ML estimates for possibly hypothetical materials (not first-principles results)

| formula | symmetry | system | functional | remark | ionization potential [eV] |
|---|---|---|---|---|---|
| (110) bismuth disulfide surface | C2/m | from the bulk band edges | ML-DFT-HSE06 | - | 5.5 |
| (010) Cd₃Te₂Se surface | Cc | from the bulk band edges | ML-r2SCAN+rVV10 | - | 5.7 |
| Gd2SiTe5 | P2 | (101) surface, from the bulk band edges | ML-DFT-HSE06 | - | 5.3 |
| (101̄4) AgCoSe₂ surface | R3̄m | from the bulk band edges | ML-DFT-HSE06 | - | 5.5 |
| (100) Ge₁₀Se₃ surface | Im3̄ | from the bulk band edges | ML-r2SCAN+rVV10 | - | 4.9 |
| (101) NdAg₂Zn₂(AsO₄)₃ surface | I4₁/acd | from the bulk band edges | ML-DFT-HSE06 | 4f levels left out | 6.8 |
| Ag4UO5 | I-43m | (110) surface, from the bulk band edges | ML-DFT-r2SCAN | - | 5.6 |
| (0001) calcium fluoride surface | P6₃/mmc | from the bulk band edges | ML-DFT-r2SCAN | - | 8.5 |
| (010) LiAlSeS surface | Cc | from the bulk band edges | ML-DFT-HSE06 | - | 7.1 |
| (010) Ge₂₀H₂₄F₂O₁₄K₂ surface | P1̄ | from the bulk band edges | ML-r2SCAN+rVV10 | - | 5.2 |
| (101̄) yttrium pyrogermanate surface | P2₁/m | from the bulk band edges | ML-DFT-r2SCAN | - | 7.5 |
| CaV2O6 | Pbcn | (100) surface, from the bulk band edges | ML-DFT-r2SCAN | - | 5.4 |